# Properties predicted by machine learning for real and hypothetical materials (not simulated directly)

According to ML-r²SCAN, tetragonal Y2Ir3AlAs4 (space group P-4m2) has an interband ε2 (0.5 eV) of 43.7.
According to ML-r²SCAN, tetragonal Sn6C2N (space group P4_2/mnm) has an interband ε2 (2 eV) of 16.8.
According to ML-r2SCAN+rVV10 shifted to the HSE06 gap, orthorhombic Zn4TeSe3 (space group Pmm2) has a direct absorption at 589 nm of 0.3 per μm.
According to ML-r2SCAN+U+rVV10, NiZrSnSe6 (space group P6322) has a magnetisation of 0.005 T.
According to ML-r2SCAN+rVV10, triclinic Rb2AgAsS4 (space group P-1) has a cohesive energy of 3.25 eV/atom.
According to ML-r2SCAN+rVV10, glassy Zn0.56Mg0.23Ge0.21O1.21 (remark: a learned potential made the glass) has a mean bond length of 1.952 Å.
According to ML-r²SCAN, rhombohedral Ba4Al14Zn7TePt2 (space group R-3m) has a lowest plasma frequency of 2.02 eV.
At the ML-r²SCAN level, triclinic MnCo2Ge2PdRu2 (space group P1) shows a density of 9.8 g/cm³.
According to ML-r²SCAN, the monoclinic BiCuO3 (010) surface (space group P2_1/c) (from the bulk band edges) has an electron affinity of 4.90 eV.
At the ML-r²SCAN level, monoclinic Bi2Ir2Zn3Sn (space group Cm) shows an elastic constant (C33) of 135 GPa.
According to ML-r²SCAN, ZrTiSc4 (space group P2/m) has a Debye temperature of 369 K.
According to ML-r²SCAN, orthorhombic Ca2MgPt2 (space group Immm) has an elastic constant (C44) of 25.1 GPa.
At the ML-r2SCAN + SOC level, cubic RaIn6Se4S6 (space group I2_13) shows a valence spin splitting of 0.28 meV.
According to ML-r²SCAN, rhombohedral ScMo4Zn3 (space group R-3m) has a states at Fermi level of 0.533 per eV per atom.
According to ML-r2SCAN+U shifted to the HSE06 gap, MnTh4O9 (space group P1) has a refractive index at 589 nm of 2.08.
At the ML-r2SCAN shifted to the HSE06 gap level, orthorhombic Ca2ZrO4 (space group Pna2_1) shows an onset of direct absorption at 10 per μm of 6.29 eV.